Formula	Functional	Interface energy [J/m²]
gadolinium diboride in contact with gallium arsenide (100)	ML-r2SCAN	-0.13
Ti₃Cu₄ in contact with gallium nitride (0001̄)	ML-r2SCAN	-0.23
TiRu in contact with aluminum phosphide (001)	ML-r2SCAN	1.24
LaOs2 on SiGe(001)	ML-r2SCAN	-0.87
Ti₂Cu₃ in contact with gallium nitride (0001)	ML-r2SCAN	-0.30
YCu2 on GaAs(001)	ML-r2SCAN	-0.92
V3B2 on 3C-SiC(110)	ML-r2SCAN	2.59
YRh₂ in contact with Ga₂AsP(001)	ML-r2SCAN	-0.05